# A fitted model's guesses for materials that may not exist (not calculations)

[ML-r²SCAN+rVV10 with HSE06 band edges] film of cubic GaAs(110) on hexagonal ZnO(11-20): barrier height for holes going from GaAs to ZnO = 2.09 eV
[ML-r²SCAN+rVV10 with HSE06 band edges] film of rhombohedral Sr2NI(10-14) on orthorhombic Ag3PS4(100), coincidence cell 2: barrier height for holes going from Sr2NI to Ag3PS4 = 0.70 eV